ML-r²SCAN+rVV10 gives Pmc21 AlInN2(010) [wurtzite (10-10)] covered by P21/c MoO2(10-1) (remark: this method failed a lab check) a work of separation of 1.38 J/m².
ML-r2SCAN gives the (112) facet of ZrCuGe (I4/mmm) a work function of 4.44 eV.
ML-r2SCAN gives the (10-1) facet of TiGe7O16 (P2) an ionization potential of 8.12 eV.
ML-r2SCAN predicts that La2ZnS4 (I-42d) has an estimated band gap of 2.27 eV.